# Estimates from a network trained on simulations for real and hypothetical materials

When ML α-In2Se3 (octahedral In down) contacted by Sn(100) is calculated with ML-r2SCAN+rVV10 with HSE06 band edges (remark: this method failed a lab check), the E_c − E_F at the interface is -0.5 eV.
When trigonal Ba2Ni3CuP2 (#156) is calculated with ML-r2SCAN, the modulus of elasticity in shear is 33 GPa.
When triclinic Er6Nb3As6N (#1) is calculated with ML-r2SCAN (remark: 4f levels left out), the estimated E_g is 0.0 eV.
We ran ML-r2SCAN on monoclinic La4Mn3Rh (#10) and found that its Drude plasma energy ħΩ_p is 1.9 eV.
We ran ML-r2SCAN on tetragonal Nb10Si6B (#100) and found that its estimated E_g is 0.0 eV.
When the orthorhombic CaY2O4 (010) surface (#63) is calculated with ML-r2SCAN, the VBM depth below vacuum is 5.3 eV.
When a C_O center in α-Li5AlO4 is calculated with ML-r2SCAN with HSE06 band edges (remark: further charges may be stable), the transition level ε(-/0) measured from the VBM is 4.4 eV.
When orthorhombic Na2SeI6 (#70) is calculated with ML-r2SCAN+rVV10 (remark: without LO-TO splitting), the highest Γ-point phonon frequency is 187 cm-1.